ML estimates for possibly hypothetical materials (not simulated directly):

ML-HSE06 predicts that the point defect Sr_{i} in Fe2Sr3O6 (space group #139) (remark: further charges may be stable) has an ε(+1/0) − E_v of 3.07 eV.
ML-r²SCAN gives NiZn8Mg5O14 (space group #9) an ε(0) of 8.1.
ML-r2SCAN+rVV10 gives monolayer PdSe2 on PdBi2 an ideal work of separation (unrelaxed) of 0.44 J m⁻².
ML-r2SCAN+U predicts that Ho2Mn(SO4)2(TeO3)2 (space group P-1) (at 300 K) has a lattice thermal conductivity κ_l in the absence of isotopic disorder of 1.60 W/mK.
ML-r²SCAN predicts that the (1 0 1) Zr2CuO6 surface (space group #136) has a surface energy σ of 0.89 J m⁻².
ML-r²SCAN predicts that AlPd2Sc2 (space group #71) has a predicted band gap E_g of 0.00 eV.
ML-r2SCAN+rVV10 with HSE06 band edges predicts that the hexagonal GaS(0001)/tetragonal HgCdTe2(112) [zincblende (110)] interface has a valence band discontinuity ΔE_v (positive if higher in GaS) of -0.91 eV.
ML-r²SCAN predicts that Ir2Sr2Ge2B (space group #12) has a bulk modulus B of 71 GPa.